These calculated values have been blurred a little, so none is exact

approximate HSE06 hybrid DFT gives a pair made of substitutional N on the O site and substitutional Si on the Hf site in monoclinic HfO₂ a transition level below conduction band (+2/-1) of 3.74 eV.